> what's the room-temperature ML-estimated electrical resistivity of LaIn$_{1.48}$Si$_{0.52}$?
75 μΩ cm